Rough figures, taken from calculations and perturbed at random

monoclinic hafnia, S–Zr defect pair (S_O–Zr_Hf) by approximate HSE06 => binding energy E_b (S_O^4+ + Zr_Hf^0 ⇌ (S_O-Zr_Hf)^4+, energy cost of separating the pair) 0.16 eV